Compound & Symmetry & System & Theory & Remark & Result \\
\hline
tetragonal LaNi$_2$B$_2$N & I4/mmm, #139 & - & ML-r2SCAN & - & room-temperature resistivity 23.7 micro-ohm cm \\
C2/m SrBi2O4(100) on Imma MgB7(011) & - & - & ML-r2SCAN+rVV10 with HSE06 band edges & - & valence band offset ΔE$_v$ (positive if lower in MgB$_7$) -1.79 eV \\
SrAl2SiN4 & I-42m & at 300 K & ML-r2SCAN & - & phonon thermal conductivity of the isotopically pure crystal 26.5 W/mK \\
Ca12Bi7Te2 & P1 & - & ML-r2SCAN & - & bulk modulus B$_0$ 34.2 GPa \\
orthorhombic B$_3$Sb$_2$TeS$_6$ & Pmmn, #59 & - & ML-r2SCAN & - & bulk modulus B$_0$ 23.3 GPa \\
triclinic Te$_2$H$_3$C$_2$SeCl & P$\bar{1}$, #2 & - & ML-HSE06 & - & estimated band-gap energy 1.60 eV \\
orthorhombic osmium sesquisilicide (Os$_2$Si$_3$) & Pbcn, #60 & substitutional In on the Si site & ML-r2SCAN with HSE06 band edges & further charges may be stable & (0/-) charge transition level above the VBM 0.00 eV \\
HfTaAl4 & F-43m & - & ML-r2SCAN & - & plasma energy 3.73 eV \\
orthorhombic Li$_2$AcInSe$_4$ & Ama2, #40 & - & ML-r2SCAN & - & estimated band-gap energy 2.40 eV \\
triclinic Li$_3$Ca$_2$SiBiO$_7$ & P$\bar{1}$, #2 & - & ML-r2SCAN+rVV10 & - & hole effective mass 2.46 m_e \\
orthorhombic Ba$_2$YInTe$_5$ & Cmc2$_1$, #36 & (010) facet & ML-r2SCAN+rVV10 & - & specific surface energy 0.47 J m-2 \\
cubic TaMn$_2$Ni$_8$Pt$_5$ & Im$\bar{3}$m, #229 & neutral Pt vacancy, under platinum-rich conditions & ML-r2SCAN & - & E$_f$ 2.10 eV \\